Surrogate-model predictions

formula & space group & method & valence-band spin-splitting constant [eV Å] \\
\hline
cubic Cs6CaCl8 & Fm-3m, No. 225 & ML-r2SCAN + SOC & 0.0000 \\
BiNbO4 & C2/m & ML-r2SCAN + SOC & 0.0000 \\
RbNb4Cl11 & Pmma & ML-r2SCAN + SOC & 0.0000 \\
trigonal RbTlCr2O8 & P-3, No. 147 & ML-r2SCAN + SOC & 0.0000 \\
triclinic S12H18BBrN3P & P-1, No. 2 & ML-r2SCAN + SOC & 0.0000 \\
orthorhombic BaSnGe3N2O6 & P2_12_12_1, No. 19 & ML-r2SCAN + SOC & 0.0767 \\
C16H18O2 & Fdd2 & ML-r2SCAN + SOC & 0.0001 \\
RbTl2BS3 & P21/m & ML-r2SCAN + SOC & 0.0000 \\
monoclinic Fr2H2SnSe4 & P2/c, No. 13 & ML-r2SCAN + SOC & 0.0000 \\
SHfO3 & R-3c & ML-r2SCAN + SOC & 0.0000 \\
Mg4P6N12Te & P63mc & ML-r2SCAN + SOC & 0.0741 \\
monoclinic BaGe(PO4)2 & C2/m, No. 12 & ML-r2SCAN + SOC & 0.0000 \\
ScTeI & Pmmn & ML-r2SCAN + SOC & 0.0000 \\
Si18H16O3 & P-1 & ML-r2SCAN + SOC & 0.0000 \\
orthorhombic CaBeP14 & Imma, No. 74 & ML-r2SCAN + SOC & 0.0000 \\
monoclinic Ca5CdS6 & C2/m, No. 12 & ML-r2SCAN + SOC & 0.0000 \\
monoclinic SrMgBe2F8 & C2/m, No. 12 & ML-r2SCAN + SOC & 0.0000 \\
orthorhombic Ba3MgTe4 & Cmmm, No. 65 & ML-r2SCAN + SOC & 0.0000 \\
monoclinic C14H22O4 & P2_1, No. 4 & ML-r2SCAN + SOC & 0.0029 \\
Ag2Ti4O9 & P-1 & ML-r2SCAN + SOC & 0.0000 \\
C6H14Bi2I8N2O4S2 & P21 & ML-r2SCAN + SOC & 0.2244 \\
triclinic C11H15ClBr4O2 & P-1, No. 2 & ML-r2SCAN + SOC & 0.0000 \\
tetragonal K5CuO2S & P4/mmm, No. 123 & ML-r2SCAN + SOC & 0.0000 \\
monoclinic Ca2OBrCl & C2/m, No. 12 & ML-r2SCAN + SOC & 0.0000 \\
tetragonal AlAg2GaS4 & I-4, No. 82 & ML-r2SCAN + SOC & 0.1829 \\
orthorhombic Ca2SnO4 & Pbam, No. 55 & ML-r2SCAN + SOC & 0.0000 \\
orthorhombic K2ZnGe & Cmcm, No. 63 & ML-r2SCAN + SOC & 0.0000 \\
B24H38Ge2 & P-1 & ML-r2SCAN + SOC & 0.0000 \\
triclinic Cs3La5PdSe6O28 & P1, No. 1 & ML-r2SCAN + SOC & 0.0801 \\
monoclinic BaYAlS4 & P2_1/m, No. 11 & ML-r2SCAN + SOC & 0.0000 \\
orthorhombic RbSr2IO6 & Pnnm, No. 58 & ML-r2SCAN + SOC & 0.0000 \\
cubic Pb3In2Ge3O12 & Ia-3d, No. 230 & ML-r2SCAN + SOC & 0.0000 \\